ML-r²SCAN + spin-orbit coupling predicts that IrBa2Li2O6 (Pbcn, no. 60) has a conduction spin splitting coefficient α of 0.0000 eV Å.